# Neural-network predictions for real and hypothetical materials (not first-principles results)

Calculations on the interface of Y0.5Bi0.5Sc0.5In0.5O3 with NaNbO3 (substrate: SrZr0.25Ti0.75O3(001)) with an ML model of a dielectric-dependent hybrid + spin-orbit coupling (remark: this method failed a lab check) yield a hole barrier from the first layer into the second of 0.81 eV.

With ML-r2SCAN and HSE06, we obtain for NaSr3RuO6 (R-3c) a static dielectric constant of 13.5.

Calculations on Y5ScIn4 (P4/mmm) with ML-LDA yield a formation energy of -0.46 eV per atom.

Calculations on Zn7MgSn8As4P12 (P1) with ML-HSE06 yield a predicted band gap of 1.50 eV.